Surrogate-model predictions

[estimated HSE06] ferroelectric orthorhombic HfO2, single O vacancy adjacent to the W-on-Hf substitution: binding energy for all-neutral constituents = 0.81 eV
[surrogate HSE06] 4H-SiC, F in place of one C atom next to S substituting for C: binding energy of the neutral pair = 1.71 eV
[surrogate HSE06] wurtzite AlN (P63mc), Mg-on-Al substitution adjacent to one Sc atom in place of a host Al atom: binding energy with pair and constituents neutral = 0.04 eV